Machine-learning estimates, not calculations

With estimated r2SCAN, we obtain for the interstitial Pd atom with charge +1 in GaN (P63mc) (wurtzite) a kinetic barrier to long-range diffusion of 0.64 eV.

Calculations on the As_Ga-Ti_Ga complex in zinc-blende GaAs with ML-predicted HSE06 (remark: shallow levels aren't counted) yield a +1/0 level relative to the VBM of 0.85 eV.

With surrogate r2SCAN, we obtain for the +3 state of the interstitial Cl atom in 4H-SiC a migration enthalpy of 2.24 eV.

Calculations on the -4 state of Cd_Al bound to a nearest-neighbour Al vacancy in zinc-blende AlAs with ML-HSE06 yield a migration barrier of 1.9 eV.